{"formula": "SrV2O6", "sg": "Pnma, orthorhombic", "case": "temperature: 300 K", "xc": "ML-r²SCAN", "isotopically pure lattice thermal conductivity [W/(m K)]": 3.6}
{"formula": "Cs2CdSnTe4", "sg": "Cc, monoclinic", "xc": "ML-r2SCAN+rVV10", "mean lattice thermal conductivity with one isotope of each element at 300 K by the Boltzmann equation in r2SCAN [W/(m K)]": 0.290}